# Predictions of a model fitted to DFT for real and hypothetical materials (not simulated directly)

Task: estimate the ML-DFT (r2SCAN) result for Ti6O9(GaO3)N (Pmc2_1).
Answer: bulk modulus 194 GPa

Task: estimate the ML-DFT (r2SCAN) result for Ta10Si2Ge3As10 (P4/mbm).
Answer: bulk modulus 164 GPa

Q: What does ML-DFT (r2SCAN) give for V48B7AsRu7Au (P3m1)?
A: The bulk modulus is 229 GPa.

Q: What does ML-r2SCAN+rVV10 give for SrCaYBiO6 (P-1)?
A: The bulk modulus is 136 GPa.

Task: estimate the ML-DFT (r2SCAN) result for the praseodymium platinum phosphide PrPt8P2 (C2/m).
Answer: bulk modulus 198 GPa

Q: What does ML-r2SCAN+rVV10 give for Sr3MgZn2Se3O3 (Cmcm)?
A: The bulk modulus is 70 GPa.

Q: What does ML-DFT (r2SCAN) give for the Nb-Zn-Al compound NbZn2Al (P4_2/mmc)?
A: The bulk modulus is 135 GPa.

Q: What does ML-r2SCAN+rVV10 give for the titanium chromium telluride Ti3CrTe8 (R-3m)?
A: The bulk modulus is 29.5 GPa.

Task: estimate the ML-r2SCAN+U result for the thallium gallium nickel fluoride TlGaNi2F10 (P2).
Answer: bulk modulus 80 GPa

Task: estimate the ML-r2SCAN+rVV10 result for the Sn-Pd-Bi compound Sn5Pd2Bi5 (C2/m).
Answer: bulk modulus 61 GPa

Q: What does ML-DFT (r2SCAN) give for Mg2Pd3PtGa2 (P4mm)?
A: The bulk modulus is 134 GPa.

Task: estimate the ML-DFT (r2SCAN) result for SrMg2Ir2 (I4/mmm).
Answer: bulk modulus 81 GPa

Task: estimate the ML-DFT (r2SCAN) result for CaTeO4 (Pbcn).
Answer: bulk modulus 93 GPa

Task: estimate the ML-DFT (r2SCAN) result for the La-In-Ga compound La6In2Ga (R-3m).
Answer: bulk modulus 38.2 GPa

Q: What does ML-DFT (r2SCAN) give for Zr5MnSb2 (I4/mcm)?
A: The bulk modulus is 108 GPa.

Task: estimate the ML-r2SCAN+rVV10 result for the rubidium copper indium selenide Rb4CuIn5Se10 (P-1).
Answer: bulk modulus 21.6 GPa